Rough figures, taken from calculations and perturbed at random

| Compound | Symmetry | System | Theory | Remark | Transition level above valence band (+2/0) [eV] |
|---|---|---|---|---|---|
| α-Al2O3 | R-3c | C_Al substitutional defect paired with the H interstitial at nearest-neighbour distance | approximate HSE06 | C_Al–H_i(+2) may not be converged | 3.32 |